Estimated by a model fitted to DFT

crystal, symmetry, system, method, migration barrier [eV]
wurtzite BeO, No. 186, "Ru diffusing interstitially, q = +3", surrogate DFT (r2SCAN), 2.22
Sc2O3, Ia-3, "Hf migration by the vacancy mechanism, bixbyite, on Sc's site, paired with a vacancy of Sc, charge -2", ML-predicted DFT (r2SCAN), 3.14
θ-Al2O3, No. 12, "Mo diffusing interstitially, q = +4", surrogate hybrid DFT (HSE06), 1.66
wurtzite ZnO, No. 186, "Ti diffusing interstitially, q = +3", surrogate DFT (r2SCAN), 1.21